Machine-learning estimates, not calculations

I4/mmm VNi3(101) on Fm-3m PtIn2(111)
functional: estimated r²SCAN+rVV10
work of separation: 3.23 J/m²

L12 VIr3(100) grown on L10 platinum manganese (001)
functional: estimated r²SCAN+rVV10
work of separation: 5.26 J/m²

Pmmn CuTe(001) on Pm-3n Mo3Ge(100)
functional: estimated r²SCAN+rVV10
work of separation: 1.85 J/m²

oP10-CrB4(101) grown on tetragonal lithium hydroxide (001)
functional: estimated r²SCAN+rVV10
remark: this method failed a lab check: work of separation
work of separation: 0.37 J/m²

P63/mmc ZrNi3(10-11) on R-3m RbLuO2(10-14)
functional: estimated r²SCAN+rVV10
remark: this method failed a lab check: work of separation
work of separation: 1.14 J/m²

tetragonal SrGa4(101) grown on cubic ScNiSb(110)
functional: estimated r²SCAN+rVV10
remark: this method failed a lab check: work of separation
work of separation: 1.76 J/m²

orthorhombic CaAg(001) grown on orthorhombic ruthenium diboride (110)
functional: estimated r²SCAN+rVV10
work of separation: 2.47 J/m²

rhombohedral nickel subsulfide (10-11) grown on tetragonal Cr5B3(101)
functional: estimated r²SCAN+rVV10
work of separation: 3.35 J/m²

D03 LaMg3(110) grown on cubic TaIr3(100)
functional: estimated r²SCAN+rVV10
work of separation: 3.8 J/m²

Fd-3m ZnCr2O4(100) on R-3m Cs2O(10-14)
functional: estimated r²SCAN+rVV10
work of separation: 1.63 J/m²

F-43m YPtSb(110) on P3221 SiO2(10-11)
functional: estimated r²SCAN+rVV10
work of separation: 2.39 J/m²

fcc gold(100) grown on orthorhombic SRO(010)
functional: estimated r²SCAN+rVV10
work of separation: 1.43 J/m²

L10 platinum manganese (110) grown on hexagonal SrPd5(0001)
functional: estimated r²SCAN+rVV10
work of separation: 3.75 J/m²

pyrite-type copper disulfide (100) grown on tetragonal tin monoxide (001)
functional: estimated r²SCAN+rVV10
remark: this method failed a lab check: work of separation
work of separation: 0.42 J/m²

cubic YZn(100) grown on cubic scandium dodecaboride (100)
functional: estimated r²SCAN+rVV10
work of separation: 3.9 J/m²

spinel magnesium scandium sulfide (100) grown on titanium dioxide (112) [I4_1/amd]
functional: estimated r²SCAN+rVV10
work of separation: 1.1 J/m²

cubic TmAu(111) grown on titanium disilicide (001) [Fddd]
functional: estimated r²SCAN+rVV10
work of separation: 2.75 J/m²

Ir(111) on LaScO3(001) (orthorhombic perovskite structure)
functional: estimated r²SCAN+rVV10
remark: this method failed a lab check: a work of adhesion's change between two substrates
work of separation: 1.54 J/m²

hexagonal LiPd(0001) grown on cementite-type Cr3C(010)
functional: estimated r²SCAN+rVV10
work of separation: 4.27 J/m²

pyrite cobalt disulfide (100) grown on L12 VRh3(100)
functional: estimated r²SCAN+rVV10
work of separation: 2.98 J/m²

P63/mmc Zr(10-10) on I41md TaP(103)
functional: estimated r²SCAN+rVV10
work of separation: 4.34 J/m²

C49 zirconium disilicide (001) grown on hexagonal magnesium telluride (10-10)
functional: estimated r²SCAN+rVV10
remark: this method failed a lab check: work of separation
work of separation: 0.84 J/m²

rhombohedral nickel carbide (10-14) grown on cubic zinc sulfide (110)
functional: estimated r²SCAN+rVV10
remark: this method failed a lab check: work of separation
work of separation: 2.02 J/m²

rock-salt indium monotelluride (100) grown on cubic Mg3NF3(100)
functional: estimated r²SCAN+rVV10
remark: this method failed a lab check: work of separation
work of separation: 0.61 J/m²